Estimates, from a fitted model

Columns: ML-estimated lattice constant a [Å]; ML-estimated Vickers hardness H_V [gigapascals]; ML-estimated polycrystalline bulk modulus [gigapascals]; ML-estimated thermal conductivity [W/(cm K)]; ML-estimated heat of formation [eV/atom]
VC0.61N0.39 (Fm-3m), 4.027 22.9 295 0.310 -0.78
EuGePd3 (Pm-3m), 4.876 3.60 103 0.114 -0.75
Pr3Mg2Co13 (P6/mmm), 5.248 3.63 99 0.151 -0.12
BaCe2CoSe5 (I4/mcm), 8.40 2.53 52 0.0078 -1.8
Mg3HgC4O12 (R32), 5.633 3.96 103 0.0297 -2.0
SmSnAg2 (Fm-3m), 7.07 2.10 76 0.221 -0.50
DyGa6Pd (P4/mmm), 4.297 3.26 88 0.283 -0.51
CAsO2NF2 (I-4), 9.70 1.59 10.5 0.0163 -1.2
Tb3GaCoSe7 (P63), 9.69 4.05 60 0.0095 -1.5
Cs2MnBr6 (Fm-3m), 10.15 0.74 12.1 0.0054 -1.4
CeGa2Bi2 (I4/mmm), 4.744 2.30 56 0.0180 -0.49
Ba2MnO2Na2S2 (I4/mmm), 5.104 2.76 52 0.0145 -2.1
Ce3SiBr3 (I4132), 12.09 2.45 38.6 0.0071 -1.7
CeCu2Si0.26Ge1.74 (I4/mmm), 4.139 4.39 99 0.164 -0.56
DyO2 (Fm-3m), 5.289 8.2 188 0.061 -3.3
Cs2KNdCl6 (Fm-3m), 11.18 0.58 17.6 0.0073 -2.5
ScGeAu0.92Ni0.08 (P63mc), 4.506 4.75 111 0.0327 -0.76
BaMn4Ge3 (P4/mmm), 4.989 4.44 65 0.0237 -0.31
Zn0.04Ni0.96O (Fm-3m), 4.342 6.0 192 0.187 -1.3
MgZr (Pm-3m), 3.293 1.42 63 0.262 -0.04
Mn1.2Cd1.8TeO6 (R-3), 8.23 5.4 143 0.0357 -1.6
La3Sn0.4Zr0.6N0.93O0.04 (Pm-3m), 5.633 3.10 67 0.108 -1.0
Ta2BC (P63/mmc), 3.211 20.6 315 0.486 -0.76
HoRu4P8 (I4/mmm), 7.50 12.0 182 0.057 -0.75